# Values estimated by a neural network for real and hypothetical materials (not first-principles results)

With ML-r2SCAN, we obtain for I solute in Cu at 850 K a GB segregation free energy of -1.26 eV.
Calculations on C13H22O5 (P-1) with ML-HSE06 yield a predicted electronic band gap of 5.98 eV.
With ML-r2SCAN+rVV10, we obtain for the Pt3Sn(111)–1L-antimonene interface a work per unit area to rigidly separate the interface of 1.66 J/m².
With ML-r2SCAN+rVV10, we obtain for LiIn31P31At (Cm) an enthalpy of formation of -0.34 eV atom⁻¹.
With ML-r2SCAN, we obtain for Sb and Na on each other's sites in Na3Cu3Bi2SbO10 (C2/m) (charge: 0) a total energy change on exchanging the positions of two nearby atoms of 2.36 eV.
Calculations on Tl3La2YSe6 (C2/m) with ML-r2SCAN+rVV10 yield an enthalpy of formation of -1.64 eV atom⁻¹.
With ML-r2SCAN+rVV10, we obtain for Im-3m V(110) on P42/mnm NiF2(110) (remark: this method failed a lab check) a separation work of 2.06 J/m².
With ML-HSE06, we obtain for a silicon substitutional on arsenic (Si(As)) in As2O5 (C2/c) (remark: further charges may be stable) a (+/0) donor level above the valence band of 0.06 eV.
With ML-r2SCAN, we obtain for NaCa7W8O31F (P1) a modulus of rigidity (G) of 33.0 GPa.
With ML-r2SCAN+rVV10, we obtain for glassy As5Sb36Te16S43 (at.%) (remark: a learned potential made the glass) a density ρ of 4.59 g/cm3.
Calculations on the (100) surface of PdSe (P213) with ML-r2SCAN yield a workfunction of 5.23 eV.
Calculations on glassy (SiO2)0.634(SrO)0.29(Ta2O5)0.075 with an ML model of a learned potential yield a density ρ of 3.73 g/cm3.
With ML-r2SCAN with HSE06 band edges, we obtain for BP(001) with an Au5Sn overlayer (remark: this method failed a lab check) an n-type Schottky barrier of 1.11 eV.
Calculations on glassy Ge44As36Te20 (at.%) with ML-r2SCAN+rVV10 (remark: a learned potential made the glass) yield a density ρ of 5.24 g/cm3.
Calculations on the (101) surface of SrCu2Bi2 (I4/mmm) with ML-r2SCAN+rVV10 yield a workfunction of 3.92 eV.
With ML-r2SCAN with HSE06's shift, we obtain for glassy Ge48Si14Sb38 (at.%) (remark: a learned potential made the glass; this method failed a lab check) a predicted optical gap E_opt from Tauc extrapolation of 0.35 eV.
Calculations on GdLaCCl2 (P3m1) with ML-r2SCAN+rVV10 yield an effective mass of a hole (m*_h) of 3.3 mₑ.
Calculations on H3Zn2SbO6 (C2/m) with ML-r2SCAN yield a static dielectric constant ε_0 of 10.1.
With ML-r2SCAN+rVV10, we obtain for R-3m KLaO2(0001) on C2/m As2Te3(001) (remark: this method failed a lab check) a separation work of 0.28 J/m².
With ML-HSE06 + SOC, we obtain for the GaAs–InxAl1−xAs (x = 0.75) heterointerface grown on Al0.9375Ga0.0625As0.3125P0.6875(001) (remark: this method failed a lab check) a conduction band offset E_c(In0.75Al0.25As) − E_c(GaAs) of -0.41 eV.
Calculations on tetragonal YSi2(103) on top of GaSe(0001) (P63/mmc) with ML-r2SCAN+rVV10 (remark: this method failed a lab check) yield a separation work of 0.32 J/m².
With ML-r2SCAN, we obtain for the interface between Hf3Si and a-SiO2 (remark: a learned potential made the glass) an unrelaxed W_ad of 2.49 J/m².
With ML-HSE06 on a learned potential's paths, we obtain for V(Al) migration in AlAsO4 (C2/m) (ion charge: 3, path: the easiest) a diffusion energy barrier of 1.84 eV.
Calculations on glassy (GeO2)0.675(Al2O3)0.325 with ML-r2SCAN+rVV10 (remark: a learned potential made the glass) yield a formation energy relative to the pure elements of -2.37 eV atom⁻¹.
Calculations on the a-Nb0.6Hf0.4O1.67N0.42/GaN interface with ML-r2SCAN with hybrid band edges (remark: a learned potential made the glass; this method failed a lab check) yield a conduction band offset E_c(Nb0.6Hf0.4O1.67N0.42) − E_c(GaN) of 0.43 eV.
Calculations on Sc2NiSi2 (C2/m) with ML-r2SCAN yield a predicted electronic band gap of 0.00 eV.
With an ML model of a dielectric-dependent hybrid + SOC, we obtain for the β-(AlxGa1−x)2O3 (x = 0.375)–β-Al0.5In0.25Ga1.25O3 heterointerface grown on β-Al1.25In0.5Ga0.25O3(−201) (remark: this method failed a lab check) a conduction band offset E_c(β-Al0.5In0.25Ga1.25O3) − E_c(β-Al0.75Ga1.25O3) of -0.26 eV.
Calculations on glassy (TeO2)0.66(SiO2)0.34 with ML-r2SCAN with HSE06's shift (remark: a learned potential made the glass; this method failed a lab check) yield a predicted optical gap E_opt from Tauc extrapolation of 3.69 eV.
Calculations on V(Bi) migration in Bi4Se3S3 (Pmc21) (ion charge: 2, path: the easiest) with ML-r2SCAN+rVV10 on a learned potential's paths yield a diffusion energy barrier of 1.09 eV.
With ML-r2SCAN, we obtain for the dilute limit of Mo doping in Cu a dissolution energy from the elemental solute of 2.04 eV.
With ML-r2SCAN, we obtain for the AgMg5 (010) surface (C2/m) a workfunction of 3.79 eV.
With ML-r2SCAN+rVV10, we obtain for glassy (TeO2)0.562(TiO2)0.357(P2O5)0.081 (remark: a learned potential made the glass) a density ρ of 4.61 g/cm3.